Machine-learning estimates, not calculations

At the surrogate HSE06 level, B on Si's site next to Lu on Si's site in diamond cubic Si shows a binding energy evaluated at the conduction band's bottom of 0 eV.
According to surrogate HSE06, Zr on Ga's site next to interstitial Co in wurtzite GaN has an energy gain upon Zr_Ga(+1) + Co_i(+1) + e⁻ → Zr_Ga–Co_i(+1) of -0.18 eV.
At the ML-HSE06 level, the Se_O substitutional defect next to H at an interstitial site in baddeleyite-type HfO2 shows a binding energy (positive if they attract) (Fermi level at the conduction band's bottom) of 0.32 eV.
At the ML-estimated HSE06 level, the nearest-neighbour configuration of one La atom in place of a host B atom and the Sc_B substitutional defect in h-BN (space group P63/mmc) shows a binding energy (positive if they attract) (La_B(+1) + Sc_B(0) → La_B–Sc_B(+1)) of 1.08 eV.